Estimated by a model fitted to DFT

rutile GeO2 in P42/mnm, Al on Ge's site next to La on Ge's site / ML-HSE06 hybrid DFT (remark: shallow levels aren't counted) / ε(0/-1) − Ev: 0.96 eV
beta-gallium(III) oxide in C2/m, (Va_{Ga}–C_{O}) defect complex / estimated HSE06 hybrid DFT (remark: shallow levels aren't counted) / ε(+1/-1) − Ev: 3.42 eV
zinc-blende aluminum arsenide, (Va_{Al}–Al_{As}) defect complex / surrogate HSE06 hybrid DFT (remark: shallow levels aren't counted) / ε(+1/0) − Ev: 0.7 eV
zircon (ZrSiO4), (Ca_{Zr}–B_{Zr}) defect complex / ML-HSE06 hybrid DFT (remark: shallow levels aren't counted) / ε(-1/-2) − Ev: 1.59 eV
bixbyite indium(III) oxide in Ia-3, (Na_{In}–C_{O}) defect complex / estimated HSE06 hybrid DFT (remark: shallow levels aren't counted) / ε(+4/+2) − Ev: 1.85 eV
diamond cubic silicon, (Fe_{i}–Va_{Si}) defect complex / estimated HSE06 hybrid DFT (remark: shallow levels aren't counted) / ε(0/-1) − Ev: 0.81 eV
wurtzite AlN in P63mc, Ga on N's site next to Ga on N's site / ML-HSE06 hybrid DFT (remark: shallow levels aren't counted) / ε(+4/+3) − Ev: 0.75 eV
cubic yttria in Ia-3, (Hf_{Y}–Be_{Y}) defect complex / surrogate HSE06 hybrid DFT (remark: shallow levels aren't counted) / ε(+2/+1) − Ev: 0.83 eV
zinc-blende BAs, Cl on As's site next to Zn on B's site / ML-predicted HSE06 hybrid DFT (remark: shallow levels aren't counted) / ε(0/-1) − Ev: 1.66 eV
zinc-blende silicon carbide, (Pt_{C}–Be_{Si}) defect complex / ML-HSE06 hybrid DFT (remark: shallow levels aren't counted) / ε(+1/0) − Ev: 0.82 eV
quartz (silica) in P3_221, (Na_{i}–P_{O}) defect complex / surrogate HSE06 hybrid DFT (remark: shallow levels aren't counted) / ε(+3/+2) − Ev: 0.57 eV
wurtzite ZnO in P63mc, C on O's site next to Ge on Zn's site / ML-predicted HSE06 hybrid DFT (remark: shallow levels aren't counted) / ε(+1/0) − Ev: 2.3 eV
carbon in Fd-3m, (F_{i}–Co_{C}) defect complex / ML-predicted HSE06 hybrid DFT (remark: shallow levels aren't counted) / ε(0/-1) − Ev: 2.8 eV
beta-Si3N4 in P63/m, Ag on Si's site next to P on N's site / ML-predicted HSE06 hybrid DFT (remark: shallow levels aren't counted) / ε(-1/-2) − Ev: 3.11 eV
monoclinic hafnia in P2_1/c, (Y_{Hf}–S_{O}) defect complex / surrogate HSE06 hybrid DFT (remark: shallow levels aren't counted) / ε(-1/-2) − Ev: 5.67 eV
diamond-cubic germanium in Fd-3m, (N_{Ge}–K_{Ge}) defect complex / ML-predicted HSE06 hybrid DFT (remark: shallow levels aren't counted) / ε(0/-1) − Ev: 0.34 eV
cubic scandia, (F_{O}–Cd_{Sc}) defect complex / ML-HSE06 hybrid DFT (remark: shallow levels aren't counted) / ε(+1/0) − Ev: 0.72 eV
theta-aluminum oxide, (Ta_{Al}–Ga_{Al}) defect complex / estimated HSE06 hybrid DFT (remark: shallow levels aren't counted) / ε(-1/-2) − Ev: 6.4 eV
copper(I) oxide in Pn-3m, (Va_{Cu}–Ga_{Cu}) defect complex / surrogate HSE06 hybrid DFT (remark: shallow levels aren't counted) / ε(+1/0) − Ev: 1.51 eV
zinc-blende GaP in F-43m, Cd on Ga's site next to Fe on Ga's site / ML-estimated HSE06 hybrid DFT (remark: shallow levels aren't counted) / ε(-1/-2) − Ev: 1.26 eV
monoclinic zirconium dioxide in P2_1/c, (N_{i}–Ge_{Zr}) defect complex / ML-estimated HSE06 hybrid DFT (remark: shallow levels aren't counted) / ε(+1/-1) − Ev: 2.63 eV
ordered Hf0.5Zr0.5O2 in Pc, (Na_{i}–H_{i}) defect complex, ordered arrangement of the alloy atoms / ML-HSE06 hybrid DFT (remark: shallow levels aren't counted) / ε(+2/0) − Ev: 3.76 eV
tetragonal tin monoxide, (Ti_{Sn}–Al_{Sn}) defect complex / ML-predicted HSE06 hybrid DFT (remark: shallow levels aren't counted) / ε(0/-1) − Ev: 0.31 eV
zircon-type hafnium silicate, (Ti_{Si}–In_{Si}) defect complex / estimated HSE06 hybrid DFT (remark: shallow levels aren't counted) / ε(+2/+1) − Ev: 0.02 eV
wurtzite gallium nitride, (W_{Ga}–Cl_{N}) defect complex / surrogate HSE06 hybrid DFT (remark: shallow levels aren't counted) / ε(+2/+1) − Ev: 2.81 eV
c-boron nitride, (Si_{B}–In_{B}) defect complex / estimated HSE06 hybrid DFT (remark: shallow levels aren't counted) / ε(+1/-1) − Ev: 5.26 eV
periclase (magnesium oxide), (La_{Mg}–Hf_{Mg}) defect complex / estimated HSE06 hybrid DFT (remark: shallow levels aren't counted) / ε(+2/+1) − Ev: 5.13 eV
rhombohedral LaAlO3 in R-3c, Ge on La's site next to Mg on Al's site / estimated HSE06 hybrid DFT (remark: shallow levels aren't counted) / ε(+1/0) − Ev: 0.4 eV
zinc-blende GaAs in F-43m, Cl on As's site next to Ti on Ga's site / ML-HSE06 hybrid DFT (remark: shallow levels aren't counted) / ε(+2/+1) − Ev: 0.73 eV
A-type lanthana, (W_{La}–Mg_{La}) defect complex / ML-HSE06 hybrid DFT (remark: shallow levels aren't counted) / ε(0/-1) − Ev: 4.38 eV
anatase titanium dioxide, (Si_{O}–Be_{Ti}) defect complex / surrogate HSE06 hybrid DFT (remark: shallow levels aren't counted) / ε(-2/-3) − Ev: 3.55 eV
rutile tin dioxide in P4_2/mnm, (Li_{i}–N_{O}) defect complex / ML-estimated HSE06 hybrid DFT (remark: shallow levels aren't counted) / ε(+5/+1) − Ev: 0.5 eV